# Output of a DFT surrogate for materials that may not exist

ML-r2SCAN gives the (10-11) surface of TiNiRuZn (R3m) a surface energy of 2.34 J/m². ML-r²SCAN with hybrid band edges gives a-Al2Ti2O7 in contact with silicon (remark: a learned potential made the glass; this method failed a lab check) an electron barrier of 0.43 eV. ML-r²SCAN+rVV10 predicts that the tetragonal NbIr(101)/hexagonal beryllium(10-11) interface, fit 2 (remark: this method failed a lab check) has a work of separation of 4.14 J/m². ML-r2SCAN predicts that Sr8Mg5Ta7Al2 (F-43m, no. 216) has a shear modulus of 22.2 GPa. ML-r²SCAN+rVV10 predicts that non-crystalline B22.8Si21.9O9.4N45.8 (remark: a learned potential made the glass) has a formation energy of -1.27 eV/atom. ML-r2SCAN predicts that AgSn2 (110) (Fm-3m, no. 225) has a surface energy of 0.45 J/m². ML-r2SCAN gives amorphous Si56Ge25C12Cu7 oxide (remark: a learned potential made the glass) a static dielectric constant of 4.50. ML-r²SCAN+rVV10 gives Bi6IrSe2S (Cm, no. 8) a plasma frequency of 2.04 eV. ML-HSE06 gives Mg3FeSn4Pd4Au4 (F-43m) a predicted band gap of 0.00 eV. ML-r2SCAN predicts that Zn4SiN4 (P31m, no. 157) has a shear modulus of 77 GPa. ML-r²SCAN+rVV10 with HSE06 band edges predicts that Ag(111) on MgAl2O4(001) (spinel structure) has an electron barrier of 3.26 eV. ML-r²SCANh predicts that LiZnAsO4·H2O (Pna21, no. 33) has a predicted band gap of 5.05 eV. an ML model of the study of adsorption in HSE06 (starting from r²SCAN's structures) gives the (11-1) surface of AlIn (C2/m) an adsorption energy of S by HSE06 of -1.15 eV. ML-r2SCAN predicts that Hf3Ti3W5O (221) (Cm, no. 8) has a surface energy of 2.61 J/m². ML-r²SCAN+rVV10 gives non-crystalline Sc16.6Zr11.3Lu9.8O62.3 (remark: a learned potential made the glass) a Young's modulus of 133 GPa. ML-r2SCAN gives Na2Ti5O11 (Pbcn, no. 60) (temperature: 300 K) an isotopically pure lattice thermal conductivity of 2.36 W/(m K). ML-r²SCAN+U predicts that TaMnSbO6 (I-4) has an energy of formation of -2.35 eV per atom. ML-r²SCAN+rVV10 predicts that non-crystalline Nb18.8La13.6O67.5 (remark: a learned potential made the glass) has a Young's modulus of 75 GPa. ML-r2SCAN gives Cs2CuP (010) (Cmcm, no. 63) an ionization potential of 1.32 eV. ML-r²SCAN+rVV10 predicts that Tm4AgS3 (100) (Cmmm, no. 65) has a surface energy of 1.07 J/m². ML-r2SCAN gives Y4CTe (C2/c, no. 15) an energy of formation of -0.69 eV per atom. ML-r²SCAN+rVV10 with HSE06 band edges predicts that cubic YNiBi(110) on tetragonal Sr2ZnN2(001) has a valence offset (film less substrate) of 1.01 eV. ML-r2SCAN predicts that the (10-10) surface of CaZn2P2 (P-3m1) (from the bulk band edges) has an ionization potential of 3.38 eV. ML-r2SCAN gives LiW3Al4 (R3m) a shear modulus of 93 GPa.